compound & symmetry & method & predicted bandgap energy [eV] \\
\hline
Ag2PbIn2S5 & C2221 & ML-G0W0 with spin-orbit coupling & 1.7 \\
Tl$_{7}$AgPd$_{4}$Te$_{7}$Se & P1 & ML-HSE06 & 0.0 \\
La$_{4}$IrBr$_{6}$ & Pbam & ML-HSE06 & 0.0 \\
Mg$_{3}$GeSb$_{4}$(BF$_{4}$)$_{4}$F$_{18}$ & R$\bar{3}$ & ML-DD-r2SCANH with spin-orbit coupling & 9.0 \\
NaMgScOS$_{2}$ & P2/m & ML-HSE06 & 3.4 \\
Sb$_{4}$PBrO$_{7}$ & P$\bar{1}$ & ML-HSE06 & 3.8 \\
SrCo$_{2}$Ge$_{2}$ & Imm2 & ML-HSE06 & 0.0 \\
Li$_{3}$SbO$_{3}$ & I$\bar{4}$3m & ML-HSE06 & 4.3 \\
FeHfPdSe5 & C2/m & ML-HSE06+D3 & 0.0 \\
InPaV$_{2}$Sb$_{8}$ & I$\bar{4}$ & ML-HSE06 & 0.0 \\
Na$_{2}$Sr$_{3}$HfI$_{7}$Br$_{5}$ & Cm & ML-HSE06 & 3.6 \\
MnSc$_{5}$Nb$_{6}$O$_{24}$ & P$\bar{1}$ & ML-HSE06 & 3.0 \\
GeW2O6 & I4mm & ML-HSE06 & 0.4 \\
ordered BiAs$_{0.5}$P$_{0.5}$ & R3m & ML-HSE06 & 0.0 \\
ordered MgSe$_{0.5}$S$_{0.5}$ & P$\bar{4}$m2 & ML-HSE06 & 3.9 \\
NaBaAs & P$\bar{6}$2m & ML-HSE06 & 1.4 \\
ordered Cs$_{0.5}$Rb$_{0.5}$HfNO & P$\bar{1}$ & ML-HSE06 & 3.5 \\
Sr$_{2}$Ga$_{2}$Se$_{2}$S$_{3}$ & P$\bar{3}$m1 & an ML model of an optimally tuned hybrid with spin-orbit coupling & 2.1 \\
LuMg$_{2}$SbO$_{6}$ & R$\bar{3}$ & ML-HSE06 & 5.4 \\
CdSbAt & P2$_{1}$/m & ML-HSE06 & 1.0 \\
Fr$_{2}$ZnGe & Cmcm & ML-HSE06 & 0.5 \\
ScNi4In & F-43m & ML-HSE06 & 0.0 \\
NaMo(SO$_{4}$)$_{2}$ & P$\bar{3}$ & ML-HSE06 & 4.3 \\
ordered Al$_{0.25}$In$_{0.75}$AgTeS & Pbcn & ML-G0W0 with spin-orbit coupling & 1.5 \\